Ti8InAgIr2 (P4/mmm) by ML-r²SCAN -> imaginary part of the interband dielectric function at 0.75 eV 43
HfW<sub>2</sub>O<sub>8</sub> (C2/c) by ML-r²SCAN -> sub-bandgap reflectance 0.12
P<sub>2</sub>O<sub>5</sub> (C2/c), at T = 300 K by ML-r²SCAN -> lattice thermal conductivity along the c axis 14 W/mK
InSrIrSn (R3m) by ML-r2SCAN+rVV10 -> Young's modulus E 76 GPa